Task: estimate the ML-r²SCAN result for RhLa3Si4 (space group Pm).
Answer: volume 22.7 Å³ per atom

Task: estimate the ML-r²SCAN result for K2Al6Te9 (space group P-62m).
Answer: volume 35.2 Å³ per atom

Task: estimate the ML-r2SCAN+rVV10 result for Cs2PrSbSe4 (space group P2_1/m, #11).
Answer: volume 34.4 Å³ per atom

Q: What does ML-r2SCAN+rVV10 give for TlScIn2Cl6 (space group R-3, #148)?
A: The volume is 29.1 Å³ per atom.